Surrogate-model predictions

4H-SiC, interstitial N and one Ag atom in place of a host C atom on neighbouring sites / surrogate HSE06 / binding energy (positive if they attract) (Ag_C(-1) + N_i(-1) → Ag_C–N_i(-2)) 1.28 eV
SiGe, ordered as zinc blende (the real alloy is random), one Sn atom in place of a host Ge atom in the first coordination shell of interstitial O / surrogate HSE06 / energy released by the reaction Sn_Ge(0) + O_i(0) → Sn_Ge–O_i(0) 0.02 eV